an ML model of the study of a defect (r2SCAN, against HSE06's band edges) gives a Pd vacancy defect ($\mathrm{Vac_{Pd}}$) in Ag$_3$Pd$_3$P$_2$S$_8$ (space group P1) (remark: further charges may be stable) a defect formation enthalpy at mid-gap E$_F$ under the growth conditions most favourable to the defect of 0.94 eV.
ML-r2SCAN with HSE06 band edges gives Cl on O's site in Sr3TbB3W6O27 (space group C2/c) (in the growth that favours it most) (remark: further charges may be stable) an E$_{form}$ (E$_F$ at midgap) of 0.77 eV.
an ML model of the study of a defect (r2SCAN, against HSE06's band edges) gives the H interstitial ($\mathrm{H_{i}}$) in TiPtGe (space group F$\bar{4}$3m) (remark: further charges may be stable) a defect formation enthalpy at mid-gap E$_F$ under the growth conditions most favourable to the defect of 1.88 eV.
an ML model of the study of a defect (r2SCAN+rVV10, against HSE06's band edges) predicts that N on O's site in SnO (space group Pmn21) (remark: further charges may be stable) has a defect formation enthalpy at mid-gap E$_F$ under the growth conditions most favourable to the defect of 1.57 eV.
ML-r2SCAN+rVV10 with HSE06 band edges predicts that Br on Se's site in InSiSe3 (space group P-31m) (in the growth that favours it most) (remark: further charges may be stable) has an E$_{form}$ (E$_F$ at midgap) of 0.22 eV.
an ML model of the study of a defect (r2SCAN, against HSE06's band edges) predicts that Co on the Si site ($\mathrm{Co_{Si}}$) in Cu$_2$ZnSiTe$_2$Se$_2$ (space group C2) (remark: further charges may be stable) has a defect formation enthalpy at mid-gap E$_F$ under the growth conditions most favourable to the defect of 1.04 eV.
an ML model of the study of a defect (r2SCAN, against HSE06's band edges) predicts that the Se interstitial ($\mathrm{Se_{i}}$) in Si(CN$_2$)$_2$ (space group Pn$\bar{3}$m) (remark: further charges may be stable) has a defect formation enthalpy at mid-gap E$_F$ under the growth conditions most favourable to the defect of 2.42 eV.
ML-r2SCAN with HSE06 band edges gives Yb on the Cu site ($\mathrm{Yb_{Cu}}$) in CuMg$_2$AlS$_4$ (space group I$\bar{4}$2m) (in the growth regime where the defect forms most readily) (remark: further charges may be stable) an E$_{form}$ (E$_F$ at midgap) of 1.63 eV.